Estimates for ideal, clean interfaces

Ti<sub>3</sub>InN (100)/Pt (100)
functional: ML-predicted r²SCAN+rVV10
work of separation: 5.2 J/m²

YbIn (110)/Ti<sub>6</sub>Ge<sub>5</sub> (110)
functional: ML-predicted r²SCAN+rVV10
work of separation: 2.3 J/m²

Cu<sub>3</sub>Al (021)/NiAl (110)
functional: ML-predicted r²SCAN+rVV10
work of separation: 3 J/m²

CuAu (101)–sinoite-structured Si<sub>2</sub>N<sub>2</sub>O (010) interface
functional: ML-predicted r²SCAN+rVV10
remark: this method failed its lab check
work of separation: 1.4 J/m²